Estimates for ideal, clean interfaces

With estimated r2SCAN+rVV10, we obtain for Co(10-11) [P6$_3$/mmc] deposited on CaMg$_2$Bi$_2$(0001) [P-3m1] (remark: this method failed a lab check: work of separation) a work of separation W$_{sep}$ of 1.64 J/m2.

Calculations on P63/mmc Mg(10-11) on R-3m CuFeO2(01-12) with estimated r2SCAN+rVV10 (remark: this method failed a lab check: work of separation) yield a work of separation W$_{sep}$ of 1.45 J/m2.